Estimates from a network trained on simulations (not first-principles results).

LaEuS2Cl2 (P-1) by ML-r2SCAN+rVV10 → hole mass 2.63 m_e
amorphous Si0.85Y0.15OxNy (N/(N+O) = 0.37) by ML-r²SCAN (remark: a learned potential made the glass) → static dielectric constant 7.7
Cs2AgBiBr6 (No. 5) by ML-HSE06 → estimated band gap 2.62 eV
Cs6PbS4 (No. 186) by ML-r2SCAN+rVV10 (remark: without LO-TO splitting) → highest zone-center phonon 227 cm⁻¹
Re on top of AlSb(110) by ML-r²SCAN → interface energy 1.35 J/m²
As2Te2S (No. 166), interstitial cobalt by an ML model of the study of a defect (r2SCAN+rVV10, against HSE06's band edges) (remark: further charges may be stable) → defect's formation energy in mid-gap, under the growth that favours it 1.67 eV
Tl6Se2S (No. 12), at 300 kelvin by ML-r2SCAN+rVV10 → isotopically pure lattice thermal conductivity 0.51 W/(m K)
orthorhombic BaSi2O5(100) with an orthorhombic Ca3GeO(001) overlayer by ML-r2SCAN+rVV10 (remark: this method failed a lab check) → work of separation 0.95 J/m²
Rb2InP2S7 (01-2) surface (No. 2) by ML-r2SCAN+rVV10 → surface energy 0.25 J/m²
fcc Ag(100)/cubic Cs2PbCl6(100) stack by ML-r2SCAN+rVV10 with HSE06 band edges (remark: this method failed a lab check) → electron barrier 0.38 eV
Ba6YLu2ScS12 (C2/c) by ML-r2SCAN+rVV10 → electron effective mass 0.61 electron masses
CsSn2SiP3 (No. 62) by ML-r2SCAN+rVV10 → formation energy -0.32 eV per atom
Nb2BAs (No. 63) by ML-r²SCAN → phonon-limited resistivity at 300 K 23.7 μΩ cm
R-3m TlSbTe2(0001) on I41/amd ScVO4(101) by ML-r2SCAN+rVV10 with HSE06 band edges → valence offset (film less substrate) 3.47 eV
Be3Ru–a-HfO2 interface, interfacial oxygen 2 nm⁻² by ML-r²SCAN (remark: a learned potential made the glass; this method failed a lab check) → effective work function 3.74 eV
amorphous In0.62W0.38OxNy (N/(N+O) = 0.27) by ML-r2SCAN+rVV10 (remark: a learned potential made the glass) → density 7.10 g/cm³